Estimated by a model fitted to DFT

At the estimated HSE06 level, the Bi_Ge-S_Si pair in zinc-blende SiGe [F-43m] (an ordered alloy) shows a binding energy of the complex formed via Bi_Ge(+1) + S_Si(0) → Bi_Ge–S_Si(+1) of 0.84 eV.
According to estimated HSE06, the Al_Ga substitutional defect directly beside one Re atom in place of a host Ga atom in wurtzite GaN [P63mc] has a binding energy of the pair in charge state +2 of -0.04 eV.
According to ML-predicted HSE06, a nearest-neighbor pair of O on the C site and Ag in place of one C atom in 4H-SiC [P63mc] has an energy lowering upon pairing, Ag_C(-1) + O_C(+2) → Ag_C–O_C(+1) of 2.06 eV.
According to ML-r2SCAN, Ge_Be + V_Be complex carrying total charge 0 in BeO [P63mc] (wurtzite) has an energy barrier for diffusion (excluding formation) of 2.34 eV.
At the surrogate HSE06 level, the 1NN complex of Cu substituting for Ca with the Zr_Ca substitutional defect in fluorite CaF2 shows a binding energy (positive if they attract) (between neutral defects) of 5 eV.
According to ML-estimated HSE06, interstitial Cr next to interstitial F in bulk 2H-WS2 has a binding energy (positive if they attract) (Cr_i(+2) + F_i(-1) → Cr_i–F_i(+1)) of 1 eV.
At the surrogate HSE06 level, the Na interstitial and P on the Al sublattice side by side in α-Al2O3 shows a charge-neutral pair binding energy of 2.89 eV.
At the ML-predicted HSE06 level, As at a Ga site paired with La substituting for Ga in zinc-blende GaAs shows a binding energy of the complex formed via As_Ga(0) + La_Ga(0) → As_Ga–La_Ga(0) of 0.27 eV.
According to ML-HSE06, a single Fe atom replacing Al in the first coordination shell of a single Y atom replacing Al in wurtzite AlN (remark: shallow levels aren't counted) has a CBM-referenced depth of ε(+1/0) of 5.05 eV.
According to surrogate HSE06, a nearest-neighbor pair of a Cr_i interstitial and nitrogen in place of one carbon atom in diamond (C) (remark: shallow levels aren't counted) has a transition level above valence band (+2/+1) of 0.72 eV.
According to ML-predicted HSE06, Co at an interstitial site and Ga at a site normally held by Mg side by side in rock-salt MgO has a complex binding energy for total charge +4 of -1.12 eV.
At the ML-estimated HSE06 level, the Mn_B-Li_i pair in c-BN (remark: shallow levels aren't counted) shows a ε(+2/+1) above the valence band maximum of 0.88 eV.
According to ML-predicted HSE06, W on Hf's site next to interstitial Cr in HfO2 [Pca21] has an equilibrium binding energy at the host's own trapped hole's level of -0.96 eV.
At the estimated HSE06 level, one Li atom in place of a host Mo atom immediately neighbouring Be at a site normally held by Mo in bulk 2H-MoS2 (remark: shallow levels aren't counted) shows a transition level below conduction band (0/-1) of 1.25 eV.
According to ML-HSE06, a Li_i interstitial beside interstitial Cr in ZrSiO4 [I41/amd] has a binding energy (positive if they attract) (Cr_i(+1) + Li_i(+1) → Cr_i–Li_i(+2)) of -0.18 eV.
At the ML-predicted HSE06 level, Mg occupying one Si site paired with the Zn_Si substitutional defect at nearest-neighbour distance in β-Si3N4 shows a binding energy of the pair in charge state -1 of 0.72 eV.
According to ML-predicted HSE06, a complex of a cobalt atom at an interstitial site and an extra, interstitial nitrogen atom in silicon has an equilibrium binding energy at the valence band's top of 0.39 eV.
According to ML-estimated HSE06, the S-on-O substitution directly beside the O monovacancy in rutile SnO2 (remark: shallow levels aren't counted) has a transition level above valence band (+8/+6) of 0.12 eV.
According to ML-predicted HSE06, Ca on Ga's site next to interstitial K in zinc-blende GaP [F-43m] has a binding energy (positive if they attract) (Ca_Ga(-1) + K_i(+1) → Ca_Ga–K_i(0)) of 0.53 eV.
According to surrogate HSE06, the nearest-neighbour pair of C on the Si sublattice and As occupying one O site in HfSiO4 [I41/amd] has a binding energy (positive if they attract) (As_O(+5) + C_Si(0) → As_O–C_Si(+5)) of 3.66 eV.
At the ML-estimated HSE06 level, a lithium atom occupying a silicon site next to a S_O substitution in α-quartz SiO2 [P3221] (remark: shallow levels aren't counted) shows a transition level above valence band (0/-1) of 2.79 eV.
At the surrogate r2SCAN level, vacancy-mediated Nb_Au (V_Au partner) in Au [Fm-3m] (fcc) shows a migration energy of 0.91 eV.
According to ML-HSE06, Cl occupying one O site in the first coordination shell of Nb at a site normally held by La in hexagonal La2O3 (remark: shallow levels aren't counted) has a thermodynamic charge transition level (+3/+2) from the valence band of 3.52 eV.
At the ML-HSE06 level, the nearest-neighbour pair of Re occupying one Zr site and In substituting for Zr in monoclinic ZrO2 [P21/c] (remark: shallow levels aren't counted) shows a position of the +2/+1 level above the VBM of 2.36 eV.
According to ML-r2SCAN, the Ta_Zn-V_Zn pair in charge state 0 in zinc-blende ZnSe has a migration barrier of 1.66 eV.
At the ML-estimated HSE06 level, the 0 state of Ag_Ge bound to a nearest-neighbour Ge vacancy in germanium shows a diffusion barrier of 0.96 eV.
According to ML-HSE06, Te on O's site next to Zr on In's site in bixbyite In2O3 has an energy gain upon Te_O(+4) + Zr_In(+1) → Te_O–Zr_In(+5) of -1.1 eV.
According to ML-estimated HSE06, one Cl atom in place of a host O atom paired with a single Ga atom replacing Sr at nearest-neighbour distance in tetragonal SrTiO3 has a binding energy in the neutral charge state of 0.61 eV.
According to surrogate HSE06, a Si atom occupying a Ti site paired with Sn replacing a Ti atom in rutile TiO2 has an energy gain upon Si_Ti(0) + Sn_Ti(0) → Si_Ti–Sn_Ti(0) of -0.03 eV.
According to ML-HSE06, Ge on Zn's site next to Sb on Zn's site in wurtzite ZnO (remark: shallow levels aren't counted) has a ε(+3/+2) referenced to the valence band edge of 1.8 eV.
According to ML-predicted HSE06, a nearest-neighbor pair of substitutional F on the Te sublattice and As in place of one Cd atom in zinc-blende CdTe [F-43m] (remark: shallow levels aren't counted) has an energy of the +2/0 transition above the valence band top of 0.8 eV.
According to ML-estimated HSE06, the first-neighbour pair formed by a single Ga atom replacing In and Mg occupying one In site in InGaZnO4 [P2/m] (an ordered alloy) has a binding energy associated with Ga_In(0) + Mg_In(-1) → Ga_In–Mg_In(-1) of -0.02 eV.